Neural-network predictions for materials that may not exist.

C8H6AgN3 [P21/c] by ML-r2SCAN+rVV10 → formation enthalpy 0.09 eV/atom
Ti2Zn2In [Cmmm] by ML-DFT (r2SCAN) → formation enthalpy -0.23 eV/atom
Zn4Sb2Te3 [P21212] by ML-r2SCAN+rVV10 → formation enthalpy -0.33 eV/atom
Ba5Au4Cu4 [R-3m] by ML-r2SCAN+rVV10 → formation enthalpy -0.37 eV/atom
Ta3Sb4 [I-43d] by ML-r2SCAN+rVV10 → formation enthalpy 0.03 eV/atom
CaY4Pb2F18 [Pmn21] by ML-rev-vdW-DF2 → formation enthalpy -3.75 eV/atom
C18H15Cl3PSb [P-1] by ML-r2SCAN+rVV10 → formation enthalpy -0.11 eV/atom
ZnPtCl6 [C2] by ML-r2SCAN+rVV10 → formation enthalpy -0.97 eV/atom
Sr6Ca9Mg5Pt24W16 [I4/mmm] by ML-DFT (r2SCAN) → formation enthalpy -0.61 eV/atom
Hf3O3N2 [C2] by ML-DFT (r2SCAN) → formation enthalpy -2.94 eV/atom
RbSnF3 [P21/c] by ML-DFT (r2SCAN) → formation enthalpy -2.69 eV/atom
MnNiP4 [P2/m] by ML-DFT (r2SCAN) → formation enthalpy -0.40 eV/atom